Surrogate-model predictions

{"compound": "wurtzite AlN", "space_group": "P63mc", "system": "Mn_Al-Li_Al pair", "method": "ML-estimated HSE06", "binding energy (positive if they attract) (Li_Al(0) + Mn_Al(+1) → Li_Al–Mn_Al(+1)) [eV]": 1.03}
{"compound": "β-Si3N4", "system": "H_i-K_Si pair", "method": "ML-predicted HSE06", "binding energy (positive if they attract) (Fermi level at the conduction band's bottom) [eV]": -0.84}
{"compound": "molybdenite (MoS2)", "space_group": "P63/mmc", "system": "H_i-Sn_Mo pair", "method": "ML-HSE06", "binding energy (positive if they attract) (Fermi level at the conduction band's bottom) [eV]": 0.64}
{"compound": "wurtzite GaN", "space_group": "P63mc", "system": "interstitial Be next to interstitial vanadium (V, which isn't a vacancy)", "method": "surrogate HSE06", "binding energy (positive if they attract) (Be_i(+2) + vanadium_i(0) + 2 e⁻ → Be_i–vanadium_i(0)) [eV]": 1.24}